Values estimated by a neural network for real and hypothetical materials:

Calculations on monolayer PtS2 on Zn(10-10) with ML-r²SCAN+rVV10 with HSE06 band edges (remark: this method failed a lab check) yield an n-type Schottky barrier of 0.78 eV.
Calculations on the PtTe2–WSSe monolayer (S side down) interface with ML-r²SCAN+rVV10 with HSE06 band edges (remark: this method failed a lab check) yield an n-type Schottky barrier of 0.44 eV.
Calculations on monolayer PbI2 on Nb(110) with ML-r²SCAN+rVV10 with HSE06 band edges (remark: this method failed a lab check) yield an n-type Schottky barrier of 1.08 eV.
Calculations on monolayer MoSe2 on TiS2 with ML-r²SCAN+rVV10 with HSE06 band edges (remark: this method failed a lab check) yield an n-type Schottky barrier of 1.73 eV.